Estimates, from a fitted model

For each compound: ML-estimated elastic constant C33 [gigapascals]; ML-estimated bulk modulus B [GPa]; ML-estimated Debye temperature Θ_D [K]; ML-estimated formation enthalpy [eV/atom]; ML-estimated coefficient of thermal conductivity [W/(m K)]
BaCr2Bi4H2O14 = 81, 51, 243, -1.6, 1.18
LuGa4CoO9 = 291, 197, 498, -2.4, 3.52
HoNiCuB2C = 266, 172, 411, -0.45, 21.6
H2NbO4Rb = 53, 36.3, 283, -2.1, 1.00
CaMg0.6Ge1.4 = 103, 53, 340, -0.54, 6.8
Ni0.7Co0.3As2O4 = 132, 60, 331, -1.4, 2.47
Sc0.05Hf0.95 = 179, 106, 240, -0.06, 20.1
LiNdF4 = 154, 78, 373, -4.0, 4.09
NbPt = 434, 245, 363, -0.62, 45.8
F2 = 11.0, 4.01, 157, -0.22, 2.33
CdPt0.08Pd0.92Cl6 = 51, 24.4, 189, -0.8, 1.24
Al0.98Sc0.02N = 358, 204, 936, -1.6, 46.6
TiGeO4 = 370, 215, 675, -2.6, 4.97
ScN4.8C1.2 = 139, 64, 448, -0.43, 9.1
NiGe2Al4Mo = 214, 115, 397, -0.32, 19.5
La1.8Sr0.2CuO4 = 252, 134, 421, -2.9, 2.76
LuGe2Co2C = 264, 161, 339, -0.42, 12.7
Nb5SiB2 = 379, 227, 559, -0.70, 36.4
Ce3ScMn2 = 69, 39.4, 169, -0.11, 2.24
LuNi1.8Zn0.2P2N = 259, 155, 377, -0.8, 10.5
Sr2P2Pt = 126, 70, 265, -1.2, 9.2
MnAsCl3F8 = 26.5, 12.0, 189, -1.8, 1.28
LuFe2B2N = 346, 209, 478, -0.76, 12.1
KAgSO4 = 73, 41.7, 268, -1.6, 1.06
Zr0.85Ce0.15O2 [P4_2/nmc] = 261, 161, 504, -3.8, 4.31
Ca12TbVCl18O7 = 70, 40.1, 298, -2.9, 1.45
YSn5C = 121, 63, 215, -0.20, 14.4
PrFe4Ge8 = 233, 123, 374, -0.27, 3.83